Provenance: each value below was estimated by a machine-learned model emulating the named method, and none was calculated or measured. Some random noise has been added.

With the ML-estimated r2SCAN functional, the segregation energy for interstitial Na at the Sc3Si5/germanium(100) interface (remark: an idealized interface) works out to -1.0 eV.
For the B_i defect at the interface that germanium(100) forms with europium (bcc) (remark: an idealized interface), the bulk-to-interface segregation energy expected from ML-estimated r2SCAN is -3.66 eV.
The table lists the ML-estimated r2SCAN segregation energy for an interstitial Zn atom at the silicon(100) face beneath a layer of a-Ga0.9Al0.1O1.5 (remark: an idealized interface; a learned potential made the glass) as about -1.4 eV.
Note that the ML-estimated r2SCAN dopant segregation energy (positive if the dopant prefers the semiconductor interior to every interface site) for N occupying one Si site at the tungsten (bcc)/silicon(111) interface (remark: an idealized interface) is -0.61 eV.
Within the ML-estimated r2SCAN approximation, the bulk-to-interface transfer energy (dopant energy at the best interface site minus that in the semiconductor) for the S interstitial at the buried interface of Ni2Ga3 (relaxed from COD 7221118)-covered silicon(110) (remark: an idealized interface) takes the value -2.17 eV.
If you need the segregation energy (energy change on moving the dopant from inside the semiconductor to its most stable interface site) for one Au atom in an interstitial position at the titanium aluminide/SiGe(110) interface (remark: an idealized interface), ML-estimated r2SCAN gives about -2.1 eV.
Based on ML-estimated r2SCAN, the dopant segregation energy (positive if the dopant prefers the semiconductor interior to every interface site) for the Ge_Si substitutional defect sitting between the Nb2Se film and the silicon(100) surface (remark: an idealized interface) is estimated at 0.0 eV.
Estimated dopant segregation energy (best interface site relative to the semiconductor interior, negative if the interface is preferred) for the O_i defect at the interface that germanium(110) forms with molybdenum disilicide (remark: an idealized interface) (ML-estimated r2SCAN): about -1.3 eV.
This section concerns F at an interstitial site at the junction of tungsten disilicide and germanium(100) (remark: an idealized interface), whose interfacial segregation energy in ML-estimated r2SCAN is -1.6 eV.
If you need the interfacial segregation energy (energy at the preferred interface site, taking the semiconductor interior as zero) for the trimolybdenum silicide/silicon(111) heterointerface hosting the Ga-on-Si substitution (remark: an idealized interface), ML-estimated r2SCAN gives -0.7 eV.
ML-estimated r2SCAN | the PdGa (relaxed from COD 8103055)/silicon(110) interface with interstitial Zr (remark: an idealized interface) | segregation energy (negative when the best interface site is more stable than a site inside the semiconductor) | -2.3 eV
Within ML-estimated r2SCAN, the best-site segregation energy (interface minus semiconductor interior) for vanadium digermanide on germanium(110) with one Sb atom in place of a host Ge atom at the interface (remark: an idealized interface) comes to -0.8 eV.
In the ML-estimated r2SCAN description of a single Pd interstitial at the dimolybdenum carbide/SiGe(100) interface (remark: an idealized interface), the interface segregation energy is -1.56 eV.
In this work, the interface segregation energy (lowest-energy interface site minus semiconductor bulk site) for interstitial Au at the junction of Yb3Si5 and germanium(100) (remark: an idealized interface) at the ML-estimated r2SCAN level is -1.93 eV.
